A fitted model's guesses for materials that may not exist:

compound; symmetry; case; theory; remark; result
orthorhombic Y2V3Bi2AsO16; Pmma, no. 51; -; ML-r²SCAN; -; electron band mass 2.31 mₑ
Ti6Ge5; Ibam; -; ML-r²SCAN; -; unscreened plasma frequency ωp from the r²SCAN functional 2.06 eV
monoclinic NaSbP2S6; P21/c, no. 14; neutral missing Sb atom (v_Sb), antimony chemical potential at its upper limit; ML-r²SCAN; -; ΔEf 2.60 eV
cubic CdMg3Te4 (cadmium magnesium telluride); P-43m, no. 215; missing Cd atom (v_Cd), Δμ at the growth limit of lowest defect ΔHf; ML-r2SCAN+rVV10 with HSE06 band edges; further charges may be stable; formation energy (EF = Eg/2) 1.53 eV
film of CsCl-type LiTl(110) on tetragonal Ga2AsP(100) [zincblende (110)]; -; -; ML-r2SCAN+rVV10 with HSE06 band edges; this method failed a lab check; electron barrier height 1.10 eV
Mn5Si3-type Y5Si3(10-10) grown on tetragonal K2PdCl4(001); -; -; ML-r2SCAN+rVV10; this method failed a lab check; ideal work of separation 2.26 J/m²
monoclinic PmS2 (promethium sulfide); P21/c, no. 14; (11-3) face; ML-r²SCAN; -; surface energy σ 0.69 J/m²
Tl in Ru at 500 K; -; -; ML-r²SCAN; -; grain boundary segregation free energy -0.98 eV
LiNi2Pd; I4/mmm; -; ML-r²SCAN; -; room-temperature resistivity 6.8 μΩ cm
cubic Lu4Rh7Ge6 (lutetium rhodium germanide); Im-3m, no. 229; -; ML-r²SCAN; without LO-TO splitting; highest optical phonon frequency at Γ 245 1/cm
monoclinic K4P2S6; C2/m, no. 12; -; ML-r²SCAN; -; static εr 6.24
tetragonal ErMgGe (erbium magnesium germanide); I4/mmm, no. 139; -; ML-r²SCAN; -; room-temperature resistivity 27.6 μΩ cm